The following values are all machine-learning estimates of the named functional's results, rather than calculations or measurements. Some random noise has been added.

Modelling beryllium substituting for Si at the Ti3Cu4/silicon (110) interface (remark: an idealized interface) with surrogate r2SCAN meta-GGA, one finds that the segregation energy per atom (most stable interface position minus a position inside the semiconductor) is about -1.62 eV.
We report the surrogate r2SCAN meta-GGA interfacial dopant segregation energy for the titanium interstitial at the interface of silicon (100) with an overlayer of amorphous calcium oxide (remark: an idealized interface; a learned potential made the glass) as -0.6 eV.
Result for the rhenium/silicon (100) heterointerface hosting the manganese interstitial (remark: an idealized interface), surrogate r2SCAN meta-GGA level, solute segregation energy (energy with the dopant at its preferred interface site less that with it in the semiconductor): -2.8 eV.
The dopant segregation energy (best interface site relative to the semiconductor interior, negative if the interface is preferred) for arsenic occupying one Si site at an interface site in the antimony/silicon (110) stack (remark: an idealized interface), according to surrogate r2SCAN meta-GGA, is -0.9 eV.
Property: minimum segregation energy (interface minus semiconductor interior, at the most favourable site); system: the titanium aluminide/silicon (111) heterointerface hosting a single zinc interstitial (remark: an idealized interface); surrogate r2SCAN meta-GGA value: -1.76 eV.
Estimated segregation energy (minimum dopant energy over interface sites minus its energy within the semiconductor) for palladium at an interstitial site at the interface that silicon (110) forms with niobium (remark: an idealized interface) (surrogate r2SCAN meta-GGA): -1.8 eV.
With the surrogate r2SCAN meta-GGA functional, the segregation energy (best interface site versus semiconductor bulk, negative values favour pile-up) for the niobium/silicon (100) heterointerface hosting an extra nitrogen atom between lattice sites (remark: an idealized interface) works out to -2.4 eV.
According to surrogate r2SCAN meta-GGA, the segregation energy per dopant atom for one gallium atom in place of a host Si atom at the interface that silicon (111) forms with cobalt disilicide (remark: an idealized interface) equals -0.5 eV.
When La5Si3 (relaxed from COD 1531377) on germanium (111) with an interstitial gold atom at the interface (remark: an idealized interface) is treated with surrogate r2SCAN meta-GGA, the segregation energy per dopant atom is -2.89 eV.
Based on surrogate r2SCAN meta-GGA, the interfacial segregation energy for the oxygen interstitial placed at the HfRh3-on-silicon (110) interface (remark: an idealized interface) is estimated at -1.5 eV.
Next is gallium occupying one Si site placed at the Mo3Ge-on-SiGe (110) interface (remark: an idealized interface), where surrogate r2SCAN meta-GGA puts the best-site segregation energy (interface minus semiconductor interior) at -0.7 eV.
Surrogate r2SCAN meta-GGA predicts the interfacial dopant segregation energy for an interstitial fluorine atom at the interface of strontium (fcc) on SiGe (100) (remark: an idealized interface) to be -4.0 eV.
If surrogate r2SCAN meta-GGA is used for an interface between amorphous Al2Ti2O7 and silicon (100) containing interstitial platinum (remark: an idealized interface; a learned potential made the glass), the resulting interfacial segregation energy is -0.9 eV.
Using surrogate r2SCAN meta-GGA, we find that the segregation energy (energy change on moving the dopant from inside the semiconductor to its most stable interface site) for interstitial palladium at the buried interface of ScNi2Ga-covered silicon (111) (remark: an idealized interface) is about -2.3 eV.
